Predictions of a model fitted to DFT for possibly hypothetical materials.

At the ML-r2SCAN+U level, the CrReO₄(1 1 1) surface in P2/c, no. 13 shows a direction-averaged surface stress (tensile positive) of 0.5 N/m.
According to ML-DFT-r2SCAN, the KAgSe(0 0 1) surface in Pnma, no. 62 has a direction-averaged surface stress (tensile positive) of 0.1 N/m.
According to ML-DFT-r2SCAN, the (001) surface of CaSrNb2O7 in Immm has a direction-averaged surface stress (tensile positive) of 0.1 N/m.
At the ML-DFT-r2SCAN level, the Ba₇Ho₇PbAu₂₄(101̄7) surface in R3̄m, no. 166 shows a direction-averaged surface stress (tensile positive) of 0.6 N/m.
At the ML-DFT-r2SCAN level, the PbBa(O₂)₂(1 1 4) surface in C2, no. 5 shows a direction-averaged surface stress (tensile positive) of 0.5 N/m.
According to ML-DFT-r2SCAN, the Rb₂(O₂)F₂(1 0 5) surface in Pnma, no. 62 has a direction-averaged surface stress (tensile positive) of 0.2 N/m.
According to ML-DFT-r2SCAN, the Ba₃SrLa₄O₁₀(1 0 1̄) surface in P2₁, no. 4 has a direction-averaged surface stress (tensile positive) of 0.5 N/m.
According to ML-r2SCAN+rVV10, the (001) surface of In2GeSe4 in C2/m has a direction-averaged surface stress (tensile positive) of 0.1 N/m.
According to ML-r2SCAN+rVV10, the strontium monoselenide(101̄0) surface in P6₃/mmc, no. 194 has a direction-averaged surface stress (tensile positive) of 0.1 N/m.
At the ML-DFT-r2SCAN level, the (011) surface of ZnMnYS4 in Imma shows a direction-averaged surface stress (tensile positive) of -0.1 N/m.
At the ML-DFT-r2SCAN level, the LiTlCd₂Te₄(1 0 1) surface in I4̄2m, no. 121 shows a direction-averaged surface stress (tensile positive) of 0.1 N/m.
According to ML-r2SCAN+rVV10, the Nd₅Bi₄Te(1 1 0) surface in I4/m, no. 87 has a direction-averaged surface stress (tensile positive) of 0.6 N/m.
According to ML-DFT-r2SCAN, the Mo₂IrB₆(0 1 0) surface in Cmcm, no. 63 has a direction-averaged surface stress (tensile positive) of 3.3 N/m.
According to ML-DFT-r2SCAN, the Ba₂LuPtO₆(2 1 1) surface in Fm3̄m, no. 225 has a direction-averaged surface stress (tensile positive) of 0.0 N/m.
According to ML-DFT-r2SCAN, the (100) surface of CaLa3O4S3 in Amm2 has a direction-averaged surface stress (tensile positive) of 0.4 N/m.
According to ML-DFT-r2SCAN, the BaW₃O₁₉(1 1 0) surface in P4₂/mnm, no. 136 has a direction-averaged surface stress (tensile positive) of 0.2 N/m.
At the ML-DFT-r2SCAN level, the MgPd₂O₃(1 1 0) surface in I4₁/amd, no. 141 shows a direction-averaged surface stress (tensile positive) of 1.2 N/m.
According to ML-DFT-r2SCAN, the (111) surface of MgMo6N11 in P-4 has a direction-averaged surface stress (tensile positive) of -0.1 N/m.
According to ML-DFT-r2SCAN, the LaSc(1 1 0) surface in Pm3̄m, no. 221 has a direction-averaged surface stress (tensile positive) of 0.6 N/m.
At the ML-DFT-r2SCAN level, the cobalt diarsenide(1 1 0) surface in Pa3̄, no. 205 shows a direction-averaged surface stress (tensile positive) of 0.3 N/m.
At the ML-DFT-r2SCAN level, the Sc₅Se₆(101̄0) surface in P3̄1c, no. 163 shows a direction-averaged surface stress (tensile positive) of 0.2 N/m.
At the ML-DFT-r2SCAN level, the (001) surface of AcSbTe in P4/nmm shows a direction-averaged surface stress (tensile positive) of 1.6 N/m.
According to ML-DFT-r2SCAN, the Mg₅Pt₄(1 0 0) surface in Cmce, no. 64 has a direction-averaged surface stress (tensile positive) of 1.3 N/m.
According to ML-DFT-r2SCAN, the (110) surface of Ni in Fm-3m has a direction-averaged surface stress (tensile positive) of 1.9 N/m.
At the ML-DFT-r2SCAN level, the HoScB₄(112̄1) surface in P6/mmm, no. 191 shows a direction-averaged surface stress (tensile positive) of 2.0 N/m.
At the ML-DFT-r2SCAN level, the (010) surface of InZr3N5 in Cmcm shows a direction-averaged surface stress (tensile positive) of -0.1 N/m.
According to ML-DFT-r2SCAN, a (1 1 2) slab of H₆SiO₄(TeO₄) in I4₁/amd, no. 141 has a direction-averaged surface stress (tensile positive) of 0.3 N/m.
At the ML-DFT-r2SCAN level, the (001) surface of Ga2AsP in I-42d shows a direction-averaged surface stress (tensile positive) of 0.0 N/m.
According to ML-DFT-r2SCAN, the Sc₅Te₄(1 0 0) surface in I4/m, no. 87 has a direction-averaged surface stress (tensile positive) of 0.2 N/m.
According to ML-DFT-r2SCAN, the weberite-type La₃NbO₇(0 1 0) surface in Pnma, no. 62 has a direction-averaged surface stress (tensile positive) of 0.4 N/m.
According to ML-DFT-r2SCAN, the calcium iron arsenide(1 0 3) surface in I4/mmm, no. 139 has a direction-averaged surface stress (tensile positive) of 0.8 N/m.
According to ML-r2SCAN+U, the Tl₄CoO₄(0 0 1) surface in P1̄, no. 2 has a direction-averaged surface stress (tensile positive) of 0.2 N/m.